Neural-network predictions for materials that may not exist:

ML-DFT (r2SCAN) gives HfC on Si(001), with Sc segregation a γ_int of 0.98 J/m^2.

ML-HSE06 + SOC predicts that the In0.1875Al0.8125N/In0.3125Al0.4375Ga0.25N interface grown on AlN(0001) (remark: this method failed a lab check) has a conduction band offset ΔE_c (positive if lower in In0.1875Al0.8125N) of -0.72 eV.

ML-r2SCAN+rVV10 predicts that a-Si0.59Hf0.36Ta0.05O2.025 (remark: a learned potential made the glass) has an energy of formation ΔE_f of -3.19 eV per atom.

ML-r2SCAN+rVV10 gives the Sn(101)/single-layer PtSe2 junction a work of adhesion W_adh for rigid separation of 0.48 J/m^2.